At the ML-r2SCAN level, WCoGa [Fdd2] shows an E_ZPE of 36 meV atom⁻¹.
At the ML-r2SCAN+rVV10 level, Pu2TiO6 [C2/m] shows an E_ZPE of 60 meV atom⁻¹.